Machine-learning estimates, not calculations

Task: estimate the ML-r²SCAN+rVV10 result for a MoC(10-10) [P-6m2]/CuAlTe2(110) [I-42d] stack (remark: this method failed a lab check: work of separation).
Answer: work of separation 1.5 J m⁻²

Q: What does ML-r²SCAN+rVV10 give for a HoHg(110) [Pm-3m]/ZrGe2(021) [Cmcm] stack?
A: The work of separation is 2.1 J m⁻².

Task: estimate the ML-r²SCAN+rVV10 result for a Tc(0001) [P63/mmc]/GaF3(01-12) [R-3c] stack (remark: this method failed a lab check: work of separation).
Answer: work of separation 0.8 J m⁻²

Task: estimate the ML-r²SCAN+rVV10 result for a Ba2ZrS4(001) [I4/mmm]/GaN(100) [F-43m] stack.
Answer: work of separation 1 J m⁻²

Task: estimate the ML-r²SCAN+rVV10 result for P6/mmm La10Si8O3(10-10) on I4/mmm MoSi2(001).
Answer: work of separation 2.3 J m⁻²

Task: estimate the ML-r²SCAN+rVV10 result for Zr(0001) on a Sc-terminated ScB2(11−21) substrate (remark: this method has passed no lab check, and failed one on pairs that react).
Answer: work of separation 2.8 J m⁻²

Q: What does ML-r²SCAN+rVV10 give for a MgAu(110) [Pm-3m]/ZrW2(111) [Fd-3m] stack?
A: The work of separation is 3.3 J m⁻².

Q: What does ML-r²SCAN+rVV10 give for a TaN(100) [Fm-3m]/LaBi(100) [Fm-3m] stack?
A: The work of separation is 1.2 J m⁻².